Estimates for ideal, clean interfaces

formula & theory & remark & work of separation [J/m²] \\
\hline
monoclinic TaSb2(001) grown on orthorhombic Hf3AlN(001) & ML-predicted r²SCAN+rVV10 & - & 2.95 \\
I4/mcm TiSb2(101) on P63mc GaN(11-20) & ML-predicted r²SCAN+rVV10 & this method failed a lab check: work of separation & 1.54 \\
L12-ordered CuAu3(110) grown on monoclinic Pd7Se2(001) & ML-predicted r²SCAN+rVV10 & - & 2.41 \\
body-centered cubic K(111) grown on CaF2-type NiSi2(111) & ML-predicted r²SCAN+rVV10 & - & 1.09 \\
P21/m ZrTe3(10-1) on Cmc21 WP2(111) & ML-predicted r²SCAN+rVV10 & - & 1.12 \\
Pnma Pt2Ge3(201) on Cmcm TlI(111) & ML-predicted r²SCAN+rVV10 & this method failed a lab check: work of separation & 0.61 \\
hexagonal Pt2Si3(0001) grown on orthorhombic ZrGe2(001) & ML-predicted r²SCAN+rVV10 & - & 2.4 \\
hexagonal Ru(0001) grown on hexagonal NiSb(10-11) & ML-predicted r²SCAN+rVV10 & - & 3.19 \\
orthorhombic NbB(001) grown on tetragonal AgGaS2(110) & ML-predicted r²SCAN+rVV10 & this method failed a lab check: work of separation & 2.11 \\
orthorhombic PdSi(101) grown on tetragonal Nb3B2(110) & ML-predicted r²SCAN+rVV10 & - & 3.97 \\
fcc Cu(111) grown on orthorhombic Sr3P4(010) & ML-predicted r²SCAN+rVV10 & this method failed a lab check: work of separation & 1.36 \\
P6422 TaSi2(10-10) on P-4m2 AlInAs2(100) [zincblende (110)] & ML-predicted r²SCAN+rVV10 & this method failed a lab check: work of separation & 1.79 \\
rhombohedral PdCoO2(0001) grown on hexagonal MoP(0001) & ML-predicted r²SCAN+rVV10 & - & 5.49 \\
TiSi2(010) [Cmcm] grown on γ-Ni(111) & ML-predicted r²SCAN+rVV10 & - & 4.56 \\
hexagonal MnAs(10-10) grown on monoclinic Pb2O3(100) & ML-predicted r²SCAN+rVV10 & this method failed a lab check: work of separation & 1.44 \\
tetragonal NbAs(001) grown on rhombohedral KHoS2(0001) & ML-predicted r²SCAN+rVV10 & this method failed a lab check: work of separation & 0.33 \\
orthorhombic Si2N2O(110) grown on cubic Sc4C3(100) & ML-predicted r²SCAN+rVV10 & - & 3.02 \\
orthorhombic SiSe2(100) grown on monoclinic ScAl3N4(010) [wurtzite (11-20)] & ML-predicted r²SCAN+rVV10 & - & 0.41 \\
hexagonal TaB2(10-11) grown on tetragonal SrGa4(103) & ML-predicted r²SCAN+rVV10 & - & 1.73 \\
cubic LaPd3(110) grown on hexagonal SrIn2P2(10-10) & ML-predicted r²SCAN+rVV10 & this method failed a lab check: work of separation & 1.78 \\
R-3m Bi(0001) on Fm-3m LaTe(100) & ML-predicted r²SCAN+rVV10 & - & 0.7 \\
face-centered cubic Rh(111) grown on cubic HfN(100) & ML-predicted r²SCAN+rVV10 & - & 4.02 \\
Fm-3m Co(110) on P42/mnm MoO2(100) & ML-predicted r²SCAN+rVV10 & - & 1.85 \\
β-Co(110) grown on body-centered cubic Li(100) & ML-predicted r²SCAN+rVV10 & - & 2.37 \\